crystal & symmetry & method & remark & result \\
\hline
bilayer of CoAlP$_{2}$Se$_{6}$ & - & ML-r2SCAN+rVV10 & this method failed a lab check & work of separation W$_{sep}$ 0.267 J m-2 \\
hexagonal PtY$_{2}$Sb$_{3}$ & P6$_{3}$22, no. 182 & ML-r2SCAN & - & compression modulus 77 GPa \\
CuAu (101) on top of FeB-type HfSi (111) & - & ML-r2SCAN+rVV10 & this method failed a lab check & W$_{sep}$ 2.75 J m-2 \\
orthorhombic AlLaRaO$_{4}$ & P2$_{1}$2$_{1}$2$_{1}$, no. 19 & ML-r2SCAN & - & static dielectric constant κ 20.2 \\